Estimated by a model fitted to DFT

Pd3Te2(021)/CaTi2O4(001) was studied in ML-estimated r2SCAN+rVV10, where its work of separation equals 1.64 J/m².

Within ML-estimated r2SCAN+rVV10, Ta2N(10-10)/KrF2(101) (remark: this method failed a lab check: work of separation) is found to have a work of separation of 6.97 J/m².

Within ML-estimated r2SCAN+rVV10, Cu2GeTe3(121)/Al(111) is found to have a work of separation of 1.02 J/m².

Within ML-estimated r2SCAN+rVV10, YPt3(100)/ZrSiS(001) is found to have a work of separation of 1.78 J/m².